Machine-learning estimates, not calculations

We ran estimated hybrid DFT (HSE06) on Fe_B–Mg_B in BN in F-43m, #216 and found that its binding energy (> 0 is attractive) for (Fe_B–Mg_B)′ from Fe_B^× + Mg_B′ is 0.21 eV.